LiYCo₂Sn₂ (P4/nmm) by ML-r²SCAN => maximum magnetic moment on an individual atom 1.43 μ_B
ZnPr2CuO5 (Immm) by ML-r²SCAN (remark: 4f moments left out) => maximum magnetic moment on an individual atom 0.57 μ_B
La8CuAl7Pd24 (P-1) by ML-HSE06 => maximum magnetic moment on an individual atom 0.147 μ_B
V₂GeTe₂S (P1̄) by ML-r²SCAN+rVV10 => maximum magnetic moment on an individual atom 1.76 μ_B
Zr₃Ir (Fm3̄m) by ML-r²SCAN+rVV10 => maximum magnetic moment on an individual atom 0.238 μ_B
LaFe₄Au₃O₁₂ (Im3̄) by ML-r²SCAN+U => maximum magnetic moment on an individual atom 3.9 μ_B
Na₈Mn₃Ti₄O₁₅ (Cmc2₁) by ML-r²SCAN+U => maximum magnetic moment on an individual atom 4.1 μ_B
Ra₃NiTa₂O₉ (P3̄m1) by ML-r²SCAN+U => maximum magnetic moment on an individual atom 1.74 μ_B
GdZn5 (Cmmm) by ML-r²SCAN => maximum magnetic moment on an individual atom 7.3 μ_B
CaMo(PO₄)₂ (C2/m) by ML-r²SCAN => maximum magnetic moment on an individual atom 1.03 μ_B
Y₅Co₁₉P₁₂ (P6̄2m) by ML-r²SCAN => maximum magnetic moment on an individual atom 1.10 μ_B
Ti₁₂CuC₈ (R3̄m) by ML-r²SCAN => maximum magnetic moment on an individual atom 0.112 μ_B